# Values estimated by a neural network for real and hypothetical materials (not calculations)

ML-r²SCAN+rVV10 with HSE06 band edges gives Cmcm CaAg(010) on F-43m HoAuSn(110) (remark: this method failed a lab check; 4f levels left out) an n-type barrier height of 0.2 eV.
ML-r²SCAN+rVV10 with HSE06 band edges gives tetragonal Ga2Te5(100) covered by fcc Cu(111) (remark: this method failed a lab check) an n-type barrier height of 0.8 eV.
ML-HSE06 gives the (112) face of orthorhombic O8 Pb1 Si3 in #71 (from the bulk band edges) an ionization potential of 8.7 eV.
ML-r²SCAN gives tetragonal O2 Re1 Tb2 in #139 a plasma frequency of 4.1 eV.
ML-HSE06 gives monoclinic Na2 O9 Si4 in #14 an E_f of -2.7 eV atom⁻¹.
ML-r²SCAN gives non-crystalline Sn0.6In0.28Al0.12O1.8 (remark: a learned potential made the glass) a dielectric constant κ (static) of 15.
ML-r²SCAN+rVV10 predicts that the (100) face of monoclinic Ag2 Bi4 O7 in #15 has a surface energy of 0.4 J m⁻².
ML-r²SCAN+rVV10 with HSE06 band edges gives rhombohedral NaHF2(11-20) covered by cubic LaCd(111) (remark: this method failed a lab check) an n-type barrier height of 1.2 eV.
ML-HSE06 gives orthorhombic La5 Mg6 Y1 in #65 an estimated VBM–CBM gap of 0.0 eV.
ML-r²SCAN predicts that orthorhombic Al1 F12 Fe1 Ga2 in #57 has an E_f of -3.1 eV atom⁻¹.
ML-HSE06 gives Mg on Cu's site in Cu2HgGeS4 in I-42m (remark: further charges may be stable) a (+/0) CTL above the VBM of 1.1 eV.
ML-HSE06 + spin-orbit coupling predicts that an In0.1875Al0.0625Ga0.75As/GaSb0.75As0.25 heterostructure, pseudomorphic on GaSb(001) (remark: this method failed a lab check) has an Ec(second layer) - Ec(first layer) of 0.4 eV.
ML-r²SCAN+rVV10 predicts that orthorhombic Au2 O7 S2 in #32 has a K0 of 30 GPa.
ML-r²SCAN and HSE06 predicts that triclinic Ge1 In2 Mn1 Se6 Sr1 in #2 has a low-frequency dielectric constant of 16.
ML-r²SCAN+rVV10 gives a rhombohedral Ni3Se2(10-11)/tetragonal AlInAs2(112) [zincblende (110)] stack (remark: this method failed a lab check) a work of separation of 0.8 J m⁻².
ML-r²SCAN gives cubic Co1 Cu1 Hf1 Y1 in #216 a modulus of rigidity of 48 GPa.